Machine-learning estimates for possibly hypothetical materials

When Y5Si3 on β-Ga2O3(001) is calculated with ML-r2SCAN with HSE06 band edges (remark: this method failed a lab check), the electron barrier is -0.09 eV.

When tungsten diboride in contact with O-terminated diamond (100) is calculated with ML-r2SCAN with HSE06 band edges (remark: this method failed a lab check), the electron barrier is 3.34 eV.

We ran ML-r2SCAN with HSE06 band edges on ScNi2 on Si(110), with segregated As (remark: this method failed a lab check) and found that its electron barrier is 0.34 eV.

When platinum digermanide in contact with aluminum phosphide (110) is calculated with ML-r2SCAN with HSE06 band edges (remark: this method failed a lab check), the electron barrier is 0.96 eV.

When Hf4CuSi4 on α-Ga2O3(0001) is calculated with ML-r2SCAN with HSE06 band edges (remark: this method failed a lab check), the electron barrier is 0.08 eV.

We ran ML-r2SCAN with HSE06 band edges on ScNiSi on Si(001), with segregated F (remark: this method failed a lab check) and found that its electron barrier is 0.30 eV.

When Sc3RuC4 in contact with InGaP2 (110) is calculated with ML-r2SCAN with HSE06 band edges (remark: this method failed a lab check), the electron barrier is 0.66 eV.

When V2C on N-terminated diamond(001) is calculated with ML-r2SCAN with HSE06 band edges (remark: this method failed a lab check), the electron barrier is 3.37 eV.

We ran ML-r2SCAN with HSE06 band edges on PdBi2 in contact with β-Ga2O3 (-201) (remark: this method failed a lab check) and found that its electron barrier is 0.57 eV.

We ran ML-r2SCAN with HSE06 band edges on tungsten in contact with diamond (111) (remark: this method failed a lab check) and found that its electron barrier is 4.34 eV.

When pentatungsten trisilicide in contact with zinc oxide (000-1) is calculated with ML-r2SCAN with HSE06 band edges (remark: this method failed a lab check), the electron barrier is -0.05 eV.

We ran ML-r2SCAN with HSE06 band edges on PdSb on ZnO(0001) (remark: this method failed a lab check) and found that its electron barrier is -0.25 eV.

We ran ML-r2SCAN with HSE06 band edges on trinickel boride in contact with germanium (100) (remark: this method failed a lab check) and found that its electron barrier is 0.58 eV.

When MoPt2Si3 on H-terminated diamond(111) is calculated with ML-r2SCAN with HSE06 band edges (remark: this method failed a lab check), the electron barrier is 4.75 eV.

We ran ML-r2SCAN with HSE06 band edges on NbGa3 on InGaP2(110) (remark: this method failed a lab check) and found that its electron barrier is 0.79 eV.

We ran ML-r2SCAN with HSE06 band edges on Hf5Ga3 in contact with indium phosphide (100) (remark: this method failed a lab check) and found that its electron barrier is 0.34 eV.

When Hf2Ga on Ga2AsSb(001) is calculated with ML-r2SCAN with HSE06 band edges (remark: this method failed a lab check), the electron barrier is 0.06 eV.

When TiNi2Ga in contact with H-terminated diamond (111) is calculated with ML-r2SCAN with HSE06 band edges (remark: this method failed a lab check), the electron barrier is 4.78 eV.

We ran ML-r2SCAN with HSE06 band edges on Be5Au in contact with O-terminated diamond (111) (remark: this method failed a lab check) and found that its electron barrier is 2.53 eV.

When TaNi2 in contact with zinc selenide (110) is calculated with ML-r2SCAN with HSE06 band edges (remark: this method failed a lab check), the electron barrier is 0.83 eV.

When Pt3Zn in contact with InGaP2 (001) is calculated with ML-r2SCAN with HSE06 band edges (remark: this method failed a lab check), the electron barrier is 0.87 eV.

We ran ML-r2SCAN with HSE06 band edges on Pt3Sn on AlP(001) (remark: this method failed a lab check) and found that its electron barrier is 0.80 eV.

When V3Sn in contact with β-Ga2O3 (001) is calculated with ML-r2SCAN with HSE06 band edges (remark: this method failed a lab check), the electron barrier is 0.16 eV.

We ran ML-r2SCAN with HSE06 band edges on WIr in contact with zinc oxide (000-1) (remark: this method failed a lab check) and found that its electron barrier is 0.17 eV.